Surrogate-model predictions

At the ML-estimated r2SCAN+rVV10 level, tetragonal FePt(001) on rhombohedral Sb(0001) shows an interface separation energy of 2.39 J/m^2. According to ML-estimated r2SCAN+rVV10, an Al(001) coating on BeO(10−10) (remark: this method failed a lab check: a work of adhesion's change between two substrates) has a work of interfacial separation per unit area of 0.41 J/m^2. At the ML-estimated r2SCAN+rVV10 level, Pm-3m YbHg(100) on Fm-3m NbC(100) shows an interface separation energy of 2.15 J/m^2. At the ML-estimated r2SCAN+rVV10 level, fcc Pt(110) on hexagonal HfB2(10-11) shows an interface separation energy of 4.75 J/m^2. According to ML-estimated r2SCAN+rVV10, P63/mmc MnAs(10-10) on Fd-3m Si(100) (remark: this method failed a lab check: work of separation) has an interface separation energy of 1.92 J/m^2. At the ML-estimated r2SCAN+rVV10 level, fcc Cu(100) on cubic Cs2TeBr6(100) (remark: this method failed a lab check: work of separation) shows an interface separation energy of 0.33 J/m^2. According to ML-estimated r2SCAN+rVV10, orthorhombic HfSi(110) on α-Ta(110) has an interface separation energy of 3.91 J/m^2. According to ML-estimated r2SCAN+rVV10, Pnma MoGe2(001) on P63/m Ba4Ta2O9(0001) (remark: this method failed a lab check: work of separation) has an interface separation energy of 0.74 J/m^2.